Surrogate-model predictions

monoclinic ZrO2 (space group P21/c), Re on Zr's site next to Y on Zr's site
functional: ML-hybrid DFT (HSE06)
binding energy (positive if they attract) (Fermi level at the conduction band's bottom): -0.31 eV

ZnTe (space group F-43m), Pt migration by the interstitial mechanism, zinc-blende, charge +1
functional: surrogate DFT (r2SCAN)
migration barrier: 0.41 eV

theta-Al2O3 (space group C2/m), W on Al's site next to interstitial Fe
functional: ML-predicted hybrid DFT (HSE06)
binding energy (positive if they attract) (between neutral defects): 0.84 eV

wurtzite beryllium monoxide (space group P6_3mc, #186), W interstitial migration, neutral charge state
functional: surrogate DFT (r2SCAN)
migration barrier: 1.88 eV

wurtzite AlN (space group P63mc), Ag on Al's site next to Hf on Al's site
functional: ML-predicted hybrid DFT (HSE06)
binding energy (positive if they attract) (Fermi level at the conduction band's bottom): 0.44 eV

monoclinic gallium sesquioxide, N–Sb defect pair (N_O–Sb_Ga)
functional: ML-estimated hybrid DFT (HSE06)
binding energy (positive if they attract) (between neutral defects): 1.76 eV

ordered Hf0.5Zr0.5O2 (space group Pc, #7), Ga–Cu defect pair (Ga_Hf–Cu_i), ordered arrangement of the alloy atoms
functional: estimated hybrid DFT (HSE06)
binding energy (positive if they attract) (Ga_Hf(-1) + Cu_i(+2) → Ga_Hf–Cu_i(+1)): 1.03 eV

rock-salt zirconium(III) nitride (space group Fm-3m, #225), vanadium–vacancy pair moving on the Zr sublattice
functional: ML-estimated DFT (r2SCAN)
migration barrier: 3.95 eV

cubic boron monoarsenide (space group F-43m, #216), Li–Li defect pair (Li_i–Li_i)
functional: estimated hybrid DFT (HSE06)
binding energy (positive if they attract) (Li_i(+1) + Li_i(+1) + 2 e⁻ → Li_i–Li_i(0)): 0.12 eV

diamond-cubic germanium (space group Fd-3m, #227), Co interstitial migration, neutral charge state
functional: estimated DFT (r2SCAN)
migration barrier: 0.18 eV

alpha-calcium difluoride, Ni–F defect pair (Ni_Ca–F_i)
functional: ML-hybrid DFT (HSE06)
binding energy (positive if they attract) (between neutral defects): 0.77 eV

alpha-quartz SiO2 (space group P3221), interstitial Cu next to interstitial Si
functional: estimated hybrid DFT (HSE06)
binding energy (positive if they attract) (Cu_i(+1) + Si_i(-1) → Cu_i–Si_i(0)): 2.81 eV